Estimates from a network trained on simulations for materials that may not exist (not calculations):

When Y6LiBi5 (C2/m) is calculated with ML-r²SCAN+rVV10, the mean sound speed is 2.37 km/s.
We ran ML-r2SCAN on LaCu2Pd2 (I4/mmm) and found that its interband ε2 (1.25 eV) is 23.1.
We ran ML-r²SCAN+rVV10 on CsHgBrClF (P21/m) and found that its cohesive energy is 2.67 eV/atom.
When CaLa2In12Pd3 (P21/c) is calculated with ML-r2SCAN, the states at Fermi level is 0.386 per eV per atom.